Values estimated by a neural network:

When Ga0.15Ge0.22Se0.09S0.54 glass is calculated with an ML model of a learned potential, the density ρ is 3.23 g/cc.

We ran an ML model of a learned potential on Y0.54Si0.4Ti0.06O1.73 glass and found that its density ρ is 4.05 g/cc.

When La0.68Si0.24Y0.08O1.62 glass is calculated with an ML model of a learned potential, the density ρ is 5.40 g/cc.

When silicon aluminum titanium yttrium oxynitride glass (Al/(Si+Al+Ti+Y) = 0.2, Ti/(Si+Al+Ti+Y) = 0.05, Y/(Si+Al+Ti+Y) = 0.05, N/(N+O) = 0.28) is calculated with an ML model of a learned potential, the density ρ is 2.78 g/cc.

When amorphous Si90Al10 oxynitride with 22% N is calculated with an ML model of a learned potential, the density ρ is 2.48 g/cc.

When amorphous Sb9Ge7Te66S18 is calculated with an ML model of a learned potential, the density ρ is 5.24 g/cc.

When germanium magnesium oxynitride glass (Mg/(Ge+Mg) = 0.39, N/(N+O) = 0.34) is calculated with an ML model of a learned potential, the density ρ is 3.66 g/cc.

We ran an ML model of a learned potential on Al0.57Si0.25Y0.1Sc0.08O1.63 glass and found that its density ρ is 3.06 g/cc.

We ran an ML model of a learned potential on Si0.53La0.4Ti0.04Ta0.03O1.82 glass and found that its density ρ is 4.28 g/cc.

When amorphous Al60Mg26Si14 oxide is calculated with an ML model of a learned potential, the density ρ is 2.79 g/cc.

We ran an ML model of a learned potential on Al0.55Sr0.23La0.17Si0.05O1.41 glass and found that its density ρ is 3.91 g/cc.

We ran an ML model of a learned potential on amorphous Sr68Sb32 oxide and found that its density ρ is 4.44 g/cc.

We ran an ML model of a learned potential on amorphous Sc59Si27Al14 oxide and found that its density ρ is 3.29 g/cc.

When Si0.69Mg0.25Ti0.06O1.75 glass is calculated with an ML model of a learned potential, the density ρ is 2.40 g/cc.

When Ge0.18Sb0.32Se0.14S0.36 glass is calculated with an ML model of a learned potential, the density ρ is 4.31 g/cc.

When amorphous Ga13Sb11Si9S67 is calculated with an ML model of a learned potential, the density ρ is 2.87 g/cc.